Estimates for ideal, clean interfaces

crystal & method & remark & interfacial work of separation [J/m^2] \\
\hline
Ir(001) on TaN-ended Ta2N(10−11) (ε-Fe2N structure) & ML-predicted r2SCAN+rVV10 & this method has passed no lab check, and failed one on pairs that react & 4.33 \\
Pm-3m Ti3AlC(110)/P-3m1 Ba3MgNb2O9(11-20) stack & ML-predicted r2SCAN+rVV10 & this method failed a lab check: work of separation & 2.4 \\
YB2(10−11) covered by Mg(0001) & ML-predicted r2SCAN+rVV10 & this method has passed no lab check, and failed one on pairs that react & 1.64 \\
Pm-3m BaMoO3(100) on Fm-3m Ca(100) & ML-predicted r2SCAN+rVV10 & - & 2.81 \\
Pm-3m ScRh3(110)/P-43m Cu3TaSe4(110) stack & ML-predicted r2SCAN+rVV10 & this method failed a lab check: work of separation & 2.15 \\
Im-3m Li(100) on R-3m RbLaO2(10-14) & ML-predicted r2SCAN+rVV10 & this method failed a lab check: work of separation & 0.51 \\
Pm-3m CoGa(110)/Cmcm ZrSi2(021) stack & ML-predicted r2SCAN+rVV10 & - & 3.01 \\
P2/c GdTaO4(001) on Pnma NaMgF3(001) & ML-predicted r2SCAN+rVV10 & - & 1.27 \\
Pbcn V2C(111)/Im-3m Ta(100) stack & ML-predicted r2SCAN+rVV10 & - & 4.86 \\
I4/mcm Mo5Ge3(101)/P-3m1 TiSe2(0001) stack & ML-predicted r2SCAN+rVV10 & - & 1.58 \\
Cmcm CaSO4(010) on Fm-3m TbN(100) & ML-predicted r2SCAN+rVV10 & - & 0.72 \\
Pm-3m LaB6(111)/P63/mmc Nb2GaC(0001) stack & ML-predicted r2SCAN+rVV10 & - & 3.34 \\
Pm-3n W(100)/Pm-3m CsPbCl3(100) stack & ML-predicted r2SCAN+rVV10 & this method failed a lab check: work of separation & 1.49 \\
baddeleyite-structured ZrO2(001) covered by Ru(0001) & ML-predicted r2SCAN+rVV10 & this method failed a lab check: a work of adhesion's change between two substrates & 1.69 \\
I-42m Cu2WS4(001)/Fm-3m Rb2Se(110) stack & ML-predicted r2SCAN+rVV10 & - & 0.27 \\
Im-3m Mo(110) on C2/m Ga4GeO8(20-1) & ML-predicted r2SCAN+rVV10 & this method failed a lab check: work of separation & 1.13 \\
Cmcm NbB(111)/Pnma Ir3Si4(100) stack & ML-predicted r2SCAN+rVV10 & - & 4.27 \\
Fm-3m Rh(100) on Pm-3m VRh3(110) & ML-predicted r2SCAN+rVV10 & - & 5.57 \\
Im-3m Ta(110)/P63/mmc SrAgP(10-10) stack & ML-predicted r2SCAN+rVV10 & this method failed a lab check: work of separation & 2.28 \\
Fm-3m ThN(111)/P63/mmc Be(0001) stack & ML-predicted r2SCAN+rVV10 & - & 3.19 \\
P-3m1 SrZn2P2(0001)/Pnma CaH2(001) stack & ML-predicted r2SCAN+rVV10 & - & 0.99 \\
ZrSiO4(101) covered by La(001) & ML-predicted r2SCAN+rVV10 & this method failed a lab check: a work of adhesion's change between two substrates & 1.88 \\
Pnma Nb2C(100) on Fm-3m TiC(100) & ML-predicted r2SCAN+rVV10 & - & 3.24 \\
B-terminated ZrB2(0001) covered by Mg(0001) & ML-predicted r2SCAN+rVV10 & this method has passed no lab check, and failed one on pairs that react & 4.01 \\
Pmmn Cu3Sn(001)/Cmcm ScGe(111) stack & ML-predicted r2SCAN+rVV10 & - & 1.5 \\
Pnma SrNbO3(010)/Fm-3m VN(100) stack & ML-predicted r2SCAN+rVV10 & - & 2.89 \\
P6/mmm NbAu2(10-10)/Cmcm CaSO4(100) stack & ML-predicted r2SCAN+rVV10 & this method failed a lab check: work of separation & 1.02 \\
Cmcm Hf3AlN(001)/Cmcm ZrSi(001) stack & ML-predicted r2SCAN+rVV10 & - & 2.84 \\